Estimates for ideal, clean interfaces

crystal	method	remark	result
cubic niobium monoxide (100) with a tantalum nitride (10-10) [P-62m] overlayer	ML-r2SCAN+rVV10	-	work of separation per unit area 4.19 J/m²
orthorhombic zinc chloride (010) with a cubic Sc3InN(110) overlayer	ML-r2SCAN+rVV10	this method failed a lab check: work of separation	work of separation per unit area 1.83 J/m²
α-V3S(100) with a tetragonal tungsten disilicide (001) overlayer	ML-r2SCAN+rVV10	-	work of separation per unit area 3.92 J/m²
rhombohedral RbTmS2(10-14) with a trigonal SrMg2N2(10-11) overlayer	ML-r2SCAN+rVV10	-	work of separation per unit area 0.73 J/m²
cubic zinc sulfide (110) with a cubic iridium(111) overlayer	ML-r2SCAN+rVV10	this method failed a lab check: work of separation	work of separation per unit area 1.71 J/m²
Mo(110) on HfN(110) (rock salt structure)	ML-r2SCAN+rVV10	this method has passed no lab check, and failed one on pairs that react	interface separation energy 4.18 J/m²
rhombohedral aluminum fluoride (10-11) with a tetragonal scandium vanadate (110) overlayer	ML-r2SCAN+rVV10	-	work of separation per unit area 1.07 J/m²
hexagonal niobium disilicide (10-10) with a body-centered cubic molybdenum(100) overlayer	ML-r2SCAN+rVV10	-	work of separation per unit area 4.96 J/m²